Approximate values: calculated results with some random noise added.

Approximate r2SCAN | Si migration by the vacancy mechanism in Ta (Im-3m, bcc, on Ta's site, paired with a vacancy of Ta) | activation energy for diffusion | about 3.49 eV
Turning to the point defect Cl_O in C-type yttria, the approximate HSE06 (+/0) defect level below the bottom of the conduction band amounts to about 0.95 eV.
For the E_seg,min for O solute in Ta at 400 K, the approximate r2SCAN value is -1.21 eV.
The conduction band offset ΔEc (positive if lower in the substrate) obtained with approximate r2SCAN+rVV10 with HSE06 band edges for GeTe(111) (Fm-3m)/UO2F2(0001) (R-3m) is -0.6 eV.
If you need the binding energy for neutral defects (energy released on pairing) for F on S's site next to N on S's site in 2H-MoS2 (P63/mmc), approximate HSE06 gives 1.70 eV.
